A fitted model's guesses for materials that may not exist (not calculations)

With ML-DFT-r2SCAN, we obtain for the (B_Si + Si_B) defect complex in tetragonal B3Si [P4_2/mmc, tetragonal] (charge: 0) a total energy change on exchanging the positions of two nearby atoms of 1.11 eV.
With ML-r²SCAN+U, we obtain for Mg and Ge on each other's sites in Mg2GeO4 [Pnma] (charge: 0) a total energy change on exchanging the positions of two nearby atoms of 3.23 eV.
Calculations on the (Mg_Sc + Sc_Mg) defect complex in orthorhombic Mg2O5Sc2 [Ima2, orthorhombic] (charge: 0) with ML-DFT-r2SCAN yield a total energy change on exchanging the positions of two nearby atoms of 0.49 eV.
With ML-r²SCAN+U, we obtain for the interchange of one Sr atom and one V atom in monoclinic O8Sr2V3 [C2/m, monoclinic] (charge: 0) a total energy change on exchanging the positions of two nearby atoms of 3.11 eV.
Calculations on the interchange of one Mg atom and one V atom in tetragonal As2MgO9V [P4/ncc, tetragonal] (charge: 0) with ML-r²SCAN+U yield a total energy change on exchanging the positions of two nearby atoms of 2.52 eV.
With ML-DFT-r2SCAN, we obtain for the (Ga_Ge + Ge_Ga) defect complex in trigonal Ga2Ge2Y [P-3m1, trigonal] (charge: 0) a total energy change on exchanging the positions of two nearby atoms of 0.57 eV.
Calculations on the (Sn_Ti + Ti_Sn) defect complex in cubic SnTi3 [Pm-3n, cubic] (charge: 0) with ML-DFT-r2SCAN yield a total energy change on exchanging the positions of two nearby atoms of 1.50 eV.
With ML-DFT-r2SCAN, we obtain for the (Pt_Th + Th_Pt) defect complex in cubic Pt2SnTh [Fm-3m, cubic] (charge: 0) a total energy change on exchanging the positions of two nearby atoms of 2.87 eV.